Learned estimates of DFT results for real and hypothetical materials.

Task: estimate the ML-HSE06 result for a N_i center in ordered Ga0.25Al0.75N (space group P-43m, No. 215) (remark: further charges may be stable).
Answer: (1-/0) thermodynamic transition level below the conduction band edge 1.62 eV

Task: estimate the ML-r2SCAN with HSE06 band edges result for a Na_In center in InNaS2 (space group Pna2_1, No. 33) (remark: further charges may be stable).
Answer: (1-/0) thermodynamic transition level below the conduction band edge 1.87 eV

Task: estimate the ML-r2SCAN+rVV10 with HSE06 band edges result for Cd vacancy in MgCd3Te4 (space group P-4m2) (remark: further charges may be stable).
Answer: (1-/0) thermodynamic transition level below the conduction band edge 1.45 eV

Task: estimate the ML-r2SCAN with HSE06 band edges result for a C_O center in Ta2AgO6 (space group C2/m, No. 12) (remark: further charges may be stable).
Answer: (1-/0) thermodynamic transition level below the conduction band edge 0.34 eV

Q: What does ML-r2SCAN with HSE06 band edges give for a vanadium atom occupying a Be lattice site in BeGeN2 (space group Pna2_1, No. 33) (remark: further charges may be stable)?
A: The (1-/0) thermodynamic transition level below the conduction band edge is 0.70 eV.

Task: estimate the ML-HSE06 result for a Va_O center in BiRb3O3 (space group P2_13, No. 198) (remark: further charges may be stable).
Answer: (1-/0) thermodynamic transition level below the conduction band edge 0.25 eV

Task: estimate the ML-r2SCAN with HSE06 band edges result for an I_Sb center in half-Heusler PtDySb (remark: further charges may be stable; 4f levels left out).
Answer: (1-/0) thermodynamic transition level below the conduction band edge 0.01 eV

Q: What does ML-HSE06 give for a N_O center in Cu2BiLaO2Se2 (space group P4mm, No. 99) (remark: further charges may be stable)?
A: The (1-/0) thermodynamic transition level below the conduction band edge is 0.96 eV.

Task: estimate the ML-HSE06 result for a Va_Te center in La2K2Te5S6 (space group C2, No. 5) (remark: further charges may be stable).
Answer: (1-/0) thermodynamic transition level below the conduction band edge 0.50 eV

Task: estimate the ML-r2SCAN+rVV10 with HSE06 band edges result for a N_Te center in ordered GeTe0.875Se0.125 (space group R3m, No. 160) (remark: further charges may be stable).
Answer: (1-/0) thermodynamic transition level below the conduction band edge 0.62 eV

Q: What does ML-r2SCAN with HSE06 band edges give for a Li_Zn center in TiZnO3 (space group R3c, No. 161) (remark: further charges may be stable)?
A: The (1-/0) thermodynamic transition level below the conduction band edge is 3.94 eV.

Q: What does ML-HSE06 give for Nb on Hf's site in HfS2 (space group P-3m1) (remark: further charges may be stable)?
A: The (1-/0) thermodynamic transition level below the conduction band edge is 0.37 eV.